A fitted model's guesses for known or invented materials (not calculations).

ML-r2SCAN run on Zr3ThMgY2Li2N8 (P1) finished: incompressibility = 174 GPa
ML-r2SCAN+rVV10 with HSE06 band edges run on Cu3Au(111)/LiCl(001) finished: electron Schottky barrier = 4.24 eV